Estimated by a model fitted to DFT

compound	functional	remark	result
P6$_{3}$/mmc LaSeF (10$\bar{1}$2) covered by Pm$\bar{3}$m ScPt$_{3}$ (100)	estimated r²SCAN+rVV10	this method failed a lab check: work of separation	separation work 1.7 J m-2
interface between Li (110) and AlF$_{3}$ (11$\bar{2}$0) (rhombohedral trifluoride structure)	estimated r²SCAN+rVV10	this method failed a lab check: a work of adhesion's change between two substrates	ideal work of separation (W$_{sep}$) 1 J m-2
I4$_{1}$/amd YSi$_{2}$ (001) covered by Pm$\bar{3}$m BaNbO$_{3}$ (100)	estimated r²SCAN+rVV10	-	separation work 2 J m-2
Fm-3m ZrO2(110) on R-3m GaGeTe(0001)	estimated r²SCAN+rVV10	-	separation work 0.5 J m-2
Im$\bar{3}$m W (110) covered by P6$_{3}$/mmc TiSe (10$\bar{1}$0)	estimated r²SCAN+rVV10	-	separation work 2.9 J m-2
Pm$\bar{3}$m Pd$_{3}$Sn (100) covered by Fm$\bar{3}$m ScSb (100)	estimated r²SCAN+rVV10	-	separation work 3.1 J m-2
I4/mmm NbGa$_{3}$ (101) covered by Fm$\bar{3}$m HfN (100)	estimated r²SCAN+rVV10	-	separation work 2.2 J m-2
Pnma Ir2Si(001) on Pm-3m ThTe(110)	estimated r²SCAN+rVV10	-	separation work 3.6 J m-2